Machine-learning estimates, not calculations

{"compound": "fcc rhodium(111) on a tetragonal InGaP2(100) [zincblende (110)] substrate", "method": "surrogate r2SCAN+rVV10", "remark": "this method failed a lab check: work of separation", "work of separation (WoS) [J m-2]": 3.11}
{"compound": "trigonal titanium ditelluride (0001) on an α-W(100) substrate", "method": "surrogate r2SCAN+rVV10", "work of separation (WoS) [J m-2]": 2.24}
{"compound": "cubic niobium carbide (100) on a hexagonal LaGa2(10-11) substrate", "method": "surrogate r2SCAN+rVV10", "work of separation (WoS) [J m-2]": 1.54}
{"compound": "body-centered tetragonal indium(001) on a cubic lanthanum tristannide (100) substrate", "method": "surrogate r2SCAN+rVV10", "work of separation (WoS) [J m-2]": 1.43}